| Formula | Symmetry | Theory | Result |
|---|---|---|---|
| Sc3InO | Pm-3m | ML-r²SCAN+rVV10, quasi-harmonic to first order | mean linear thermal expansion coefficient at room temperature from r2SCAN 10.8 ppm/K |
| Rb2Na6InGeSb2P3 | Cmce, no. 64 | ML-r²SCAN+rVV10, quasi-harmonic to first order | mean linear thermal expansion coefficient at room temperature from r2SCAN 25.7 ppm/K |
| Ba2NiGe2 | P21/m, no. 11 | ML-r2SCAN | mean linear CTE at room temperature 16.4 ppm/K |
| MnScO2 | P63/mmc, no. 194 | ML-r²SCAN, quasi-harmonic to first order | mean linear thermal expansion coefficient at room temperature from r2SCAN 8.6 ppm/K |